Machine-learning estimates (not simulated directly).

Bi2Ga2LaO7Ta2 (space group P-3, No. 147), (11-22) slab
functional: ML-r²SCAN
work function: 3.73 eV

Mo4Sc3 (space group R-3m, No. 166), (10-14) slab
functional: ML-r²SCAN
work function: 3.30 eV

Au11CaCu (space group C2/m, No. 12), (100) slab
functional: ML-r²SCAN
work function: 4.68 eV

CeNi4Zn (space group P-6m2), (10-13) surface
functional: ML-r²SCAN
work function: 3.80 eV